Rough figures, taken from calculations and perturbed at random

wurtzite ZnO (P63mc), migration of the Mg_Zn–V_Zn pair, -2 charge state by approximate r²SCAN → migration barrier within the (0 0 1) plane 1.01 eV
zinc-blende GaP (F-43m), missing P atom neighboring Te substituting for P (V_P–Te_P) by approximate HSE (remark: Te_P–v_P can rearrange into a lower defect) → (+2/0) level relative to the valence band maximum 0.74 eV